Task: estimate the ML-r²SCAN+rVV10 with HSE06 band edges result for C2/m Sr₂Ru₃O₁₀(110) on P6₃/mmc SrAgP(101̄0) (remark: this method failed a lab check).
Answer: electron barrier height 1.11 eV

Q: What does ML-r²SCAN+rVV10 with HSE06 band edges give for P6₃/mmc C(0001) on P3̄m1 SrZn₂P₂(0001) (remark: this method failed a lab check)?
A: The electron barrier height is 1.05 eV.

Q: What does ML-r²SCAN+rVV10 with HSE06 band edges give for Pmmn RuB2(001) on C2/m Sc2Si2O7(110), fit 3 (remark: this method failed a lab check)?
A: The electron barrier height is 1.87 eV.

Task: estimate the ML-r²SCAN+rVV10 with HSE06 band edges result for Fd-3m YPt2(110) on C2/c NdB3O6(10-1) (remark: this method failed a lab check; 4f levels left out).
Answer: electron barrier height 3.15 eV

Task: estimate the ML-r²SCAN+rVV10 with HSE06 band edges result for P6₃/mmc Ti(0001) on Pnma Sr₂Si(001) (remark: this method failed a lab check).
Answer: electron barrier height 0.26 eV

Task: estimate the ML-r²SCAN+rVV10 with HSE06 band edges result for P6₃/mmc Hf(0001) on Immm Na₂SnO₂(011) (remark: this method failed a lab check).
Answer: electron barrier height 0.72 eV

Q: What does ML-r²SCAN+rVV10 with HSE06 band edges give for P6/mmm HfB2(0001) on F-43m ErAuSn(110) (remark: this method failed a lab check; 4f levels left out)?
A: The electron barrier height is 0.09 eV.

Task: estimate the ML-r²SCAN+rVV10 with HSE06 band edges result for Pm3̄m Ti₃InN(111) on P6₃mc GaN(112̄0) (remark: this method failed a lab check).
Answer: electron barrier height 0.74 eV

Q: What does ML-r²SCAN+rVV10 with HSE06 band edges give for P42/mnm TaO2(100) on Imma BaPbO3(110) (remark: this method failed a lab check)?
A: The electron barrier height is -0.81 eV.

Task: estimate the ML-r²SCAN+rVV10 with HSE06 band edges result for P42/mnm CrO2(100) on P-3m1 CaCd2P2(0001) (remark: this method failed a lab check).
Answer: electron barrier height 1.65 eV

Q: What does ML-r²SCAN+rVV10 with HSE06 band edges give for Fm3̄m Ag(111) on Cc Cu₂SnS₃(010) (remark: this method failed a lab check)?
A: The electron barrier height is 0.00 eV.

Q: What does ML-r²SCAN+rVV10 with HSE06 band edges give for P6̄m2 WC(101̄0) on P3̄m1 Hf₂N₂S(0001) (remark: this method failed a lab check)?
A: The electron barrier height is 0.31 eV.

Q: What does ML-r²SCAN+rVV10 with HSE06 band edges give for Pm3̄m ZrRu(111) on I4/mmm Ba₂SnO₄(001) (remark: this method failed a lab check)?
A: The electron barrier height is 0.43 eV.

Q: What does ML-r²SCAN+rVV10 with HSE06 band edges give for Pm3̄m ScAl₃(100) on R3̄m RbLaO₂(101̄4) (remark: this method failed a lab check)?
A: The electron barrier height is 0.92 eV.

Task: estimate the ML-r²SCAN+rVV10 with HSE06 band edges result for P63/mmc Sr(0001) on P63/mmc BaAgP(10-10) (remark: this method failed a lab check).
Answer: electron barrier height 0.43 eV

Q: What does ML-r²SCAN+rVV10 with HSE06 band edges give for Fm3̄m TaC(100) on P6₃/mmc GaS(0001) (remark: this method failed a lab check)?
A: The electron barrier height is 0.13 eV.

Q: What does ML-r²SCAN+rVV10 with HSE06 band edges give for P3̄m1 ZrTe₂(0001) on I4̄2d CdSnAs₂(110) (remark: this method failed a lab check)?
A: The electron barrier height is 0.00 eV.

Task: estimate the ML-r²SCAN+rVV10 with HSE06 band edges result for P6₃/mmc Dy(101̄0) on R3m GeTe(112̄0) (remark: this method failed a lab check; 4f levels left out).
Answer: electron barrier height 0.44 eV

Q: What does ML-r²SCAN+rVV10 with HSE06 band edges give for P4/mbm Hf₃Ge₂(110) on Fd3̄m ZnAl₂S₄(110) (remark: this method failed a lab check)?
A: The electron barrier height is 0.81 eV.

Task: estimate the ML-r²SCAN+rVV10 with HSE06 band edges result for R-3 Mo3Te4(10-11) on P-4m2 Ga2AsP(100) [zincblende (110)] (remark: this method failed a lab check).
Answer: electron barrier height 1.29 eV

Task: estimate the ML-r²SCAN+rVV10 with HSE06 band edges result for I4₁md NbP(001) on R3̄m CuFeO₂(011̄2) (remark: this method failed a lab check).
Answer: electron barrier height 0.88 eV

Q: What does ML-r²SCAN+rVV10 with HSE06 band edges give for Fm3̄m Al(110) on Pnma InSbS₃(001) (remark: this method failed a lab check)?
A: The electron barrier height is 0.26 eV.

Task: estimate the ML-r²SCAN+rVV10 with HSE06 band edges result for Fm3̄m Ag(111) on F4̄3m AlAs(110) (remark: this method failed a lab check).
Answer: electron barrier height 0.95 eV

Q: What does ML-r²SCAN+rVV10 with HSE06 band edges give for Fm-3m Co2MnGe(100) on Pm-3m RbCaF3(110) (remark: this method failed a lab check)?
A: The electron barrier height is 2.30 eV.

Task: estimate the ML-r²SCAN+rVV10 with HSE06 band edges result for Pm3̄m YZn(100) on Fm3̄m PbSe(100) (remark: this method failed a lab check).
Answer: electron barrier height -0.06 eV

Task: estimate the ML-r²SCAN+rVV10 with HSE06 band edges result for I4/mmm MoSi₂(110) on C2/m AlNbO₄(001) (remark: this method failed a lab check).
Answer: electron barrier height 0.69 eV

Q: What does ML-r²SCAN+rVV10 with HSE06 band edges give for Pm3̄m TiTc(110) on I4₁/amd YPO₄(100), lattice match 2 (remark: this method failed a lab check)?
A: The electron barrier height is 2.97 eV.

Task: estimate the ML-r²SCAN+rVV10 with HSE06 band edges result for Im-3m W(110) on R-3m Ge4As2Te7(0001) (remark: this method failed a lab check).
Answer: electron barrier height 0.09 eV

Task: estimate the ML-r²SCAN+rVV10 with HSE06 band edges result for Cmcm ZrSi2(010) on R-3m KSmS2(10-14) (remark: this method failed a lab check; 4f levels left out).
Answer: electron barrier height 0.54 eV

Task: estimate the ML-r²SCAN+rVV10 with HSE06 band edges result for P4/mmm FePt(101) on Pnma LaCrO₃(110) (remark: this method failed a lab check).
Answer: electron barrier height 2.22 eV

Task: estimate the ML-r²SCAN+rVV10 with HSE06 band edges result for Im3̄m Mo(110) on Pnma PrScO₃(100) (remark: this method failed a lab check; 4f levels left out).
Answer: electron barrier height 1.79 eV

Task: estimate the ML-r²SCAN+rVV10 with HSE06 band edges result for Im3̄m Nb(110) on I4/mmm Ba₂ZrS₄(001) (remark: this method failed a lab check).
Answer: electron barrier height -1.01 eV